Approximate values from a learned model for real and hypothetical materials:

Compound, Space group, Theory, Density of states at the Fermi level [per eV per atom]
monoclinic Hf3YGe3, P2/m, ML-DFT-r2SCAN, 0.475
orthorhombic MnGaPd2La2, Ibam, ML-DFT-r2SCAN, 0.71